Estimated by a model fitted to DFT

We ran ML-predicted r2SCAN+rVV10 on Zr(0001) on Ta2B(101) (CuAl2 structure) (remark: this method has passed no lab check, and failed one on pairs that react) and found that its work of separation is 4.46 J/m².

When trigonal Si₃N₄(10-10)/Ga₂Se₃(010) is calculated with ML-predicted r2SCAN+rVV10, the work of separation is 1.62 J/m².

We ran ML-predicted r2SCAN+rVV10 on Nb₃B₂(100)/ZnV₂O₆(001) (remark: this method failed a lab check: work of separation) and found that its work of separation is 2.35 J/m².

We ran ML-predicted r2SCAN+rVV10 on the diamond-type C(110)/Os(0001) interface (remark: this method failed its lab check) and found that its work of separation is 4.95 J/m².

We ran ML-predicted r2SCAN+rVV10 on Ta(110)/RbI(110) (remark: this method failed a lab check: work of separation) and found that its work of separation is 0.53 J/m².

We ran ML-predicted r2SCAN+rVV10 on Ni₂Si(100)/Ru(10-10) and found that its work of separation is 4.51 J/m².

When YbHg(110)/SnO₂(100) is calculated with ML-predicted r2SCAN+rVV10 (remark: this method failed a lab check: work of separation), the work of separation is 2.39 J/m².

When I41md NbAs(101) on Fm-3m InTe(110) is calculated with ML-predicted r2SCAN+rVV10, the work of separation is 1.87 J/m².

We ran ML-predicted r2SCAN+rVV10 on the NiSi(111)/Be(0001) interface (remark: this method has passed no lab check, and failed one on pairs that react) and found that its work of separation is 2.84 J/m².

When Nb₃Sn(110)/ZrTe(10-10) is calculated with ML-predicted r2SCAN+rVV10, the work of separation is 1.84 J/m².

We ran ML-predicted r2SCAN+rVV10 on Fddd TiGe2(111) on P31c Ge3N4(10-10) (remark: this method failed a lab check: work of separation) and found that its work of separation is 2.74 J/m².

When Ba₃P₄(010)/CaH₂(001) is calculated with ML-predicted r2SCAN+rVV10, the work of separation is 0.67 J/m².

We ran ML-predicted r2SCAN+rVV10 on Co₂Si(100)/YB₄(001) and found that its work of separation is 4.07 J/m².

When LaMg₃(110)/ThIr₅(10-10) is calculated with ML-predicted r2SCAN+rVV10, the work of separation is 3.98 J/m².

We ran ML-predicted r2SCAN+rVV10 on PdAs₂(111)/PdGe(101) and found that its work of separation is 2.13 J/m².

When the PtSi(210)/Be(0001) interface is calculated with ML-predicted r2SCAN+rVV10 (remark: this method has passed no lab check, and failed one on pairs that react), the work of separation is 2.15 J/m².

When BaS₃(100)/SiC(100) [F-43m] is calculated with ML-predicted r2SCAN+rVV10, the work of separation is 3.19 J/m².

We ran ML-predicted r2SCAN+rVV10 on V₃B₂(100)/Ti₃AlN(110) and found that its work of separation is 5.02 J/m².

We ran ML-predicted r2SCAN+rVV10 on Cu₃Sn(021)/tetragonal GeO₂(101) (remark: this method failed a lab check: work of separation) and found that its work of separation is 1.03 J/m².

When SnF₄(001)/Ag₂SiS₃(001) is calculated with ML-predicted r2SCAN+rVV10, the work of separation is 0.2 J/m².

When CaHI(001)/AcOCl(001) is calculated with ML-predicted r2SCAN+rVV10, the work of separation is 0.21 J/m².

We ran ML-predicted r2SCAN+rVV10 on the Nb-terminated NbB₂(0001)/TiAl(101) interface (remark: this method has passed no lab check, and failed one on pairs that react) and found that its work of separation is 4.51 J/m².

When MgB₂(10-10)/ZrH₂(101) is calculated with ML-predicted r2SCAN+rVV10, the work of separation is 4.26 J/m².

When V₆C₅(0001)/Ta₂AlC(0001) is calculated with ML-predicted r2SCAN+rVV10, the work of separation is 6.48 J/m².

When Ru(10-10)/Mg(0001) is calculated with ML-predicted r2SCAN+rVV10, the work of separation is 3.43 J/m².

When the Ta₂Si(101)/Pb(111) interface is calculated with ML-predicted r2SCAN+rVV10 (remark: this method has passed no lab check, and failed one on pairs that react), the work of separation is 1.88 J/m².

When Au(111)/Na(111) is calculated with ML-predicted r2SCAN+rVV10, the work of separation is 1.58 J/m².

We ran ML-predicted r2SCAN+rVV10 on PtSe₂(0001)/SiC(111)B [F-43m] (remark: this method failed a lab check: work of separation) and found that its work of separation is 0.75 J/m².

We ran ML-predicted r2SCAN+rVV10 on HoMg(110)/perovskite CaSnO₃(100) (remark: this method failed a lab check: work of separation) and found that its work of separation is 3.25 J/m².

When Sn(110)/Hf₂Si(101) is calculated with ML-predicted r2SCAN+rVV10, the work of separation is 2.7 J/m².

We ran ML-predicted r2SCAN+rVV10 on PtSn₂(110)/LaCuO₃(11-20) and found that its work of separation is 1.8 J/m².

When Zr₂Ni(101)/OsSb₂(010) is calculated with ML-predicted r2SCAN+rVV10 (remark: this method failed a lab check: work of separation), the work of separation is 3.03 J/m².